Machine-learning estimates, not calculations

The Te-Cl pair (Te(C)–Cl(C)) in diamond (carbon) was studied in ML-predicted DFT-HSE06 (remark: shallow levels aren't counted), where its (2+/1+) thermodynamic transition level above the valence band edge equals 1.53 eV.
Within estimated DFT-HSE06, the Cr-C pair (Cr(i)–C(Ge)) in diamond-cubic germanium (remark: shallow levels aren't counted) is found to have a (1+/0) thermodynamic transition level above the valence band edge of 0.49 eV.
The Cr-Zr pair (Cr(i)–Zr(La)) in hexagonal lanthanum oxide (P-3m1) was studied in surrogate DFT-HSE06 (remark: shallow levels aren't counted), where its (2+/1+) thermodynamic transition level above the valence band edge equals 3.53 eV.
The Si-Sc pair (Si(Hf)–Sc(Hf)) in monoclinic hafnium oxide (P2_1/c) was studied in ML-estimated DFT-HSE06 (remark: shallow levels aren't counted), where its (1-/2-) thermodynamic transition level above the valence band edge equals 4.89 eV.
Within ML-estimated DFT-HSE06, Nb on W's site next to Nb on W's site in 2H-WSe2 (P63/mmc) (remark: shallow levels aren't counted) is found to have a (1-/2-) thermodynamic transition level above the valence band edge of 0.39 eV.
K on Ge's site next to interstitial Cu in zinc-blende SiGe (F-43m) (an ordered alloy) was studied in ML-estimated DFT-HSE06 (remark: shallow levels aren't counted), where its (0/1-) thermodynamic transition level above the valence band edge equals 0.66 eV.
Within ML-estimated DFT-HSE06, Be on Mg's site next to F on O's site in MgO (Fm-3m) (remark: shallow levels aren't counted) is found to have a (0/1-) thermodynamic transition level above the valence band edge of 6.42 eV.
Within ML-predicted DFT-HSE06, the Cr-Sn pair (Cr(i)–Sn(In)) in zincblende indium phosphide (F-43m) (remark: shallow levels aren't counted) is found to have a (3+/2+) thermodynamic transition level above the valence band edge of 0.05 eV.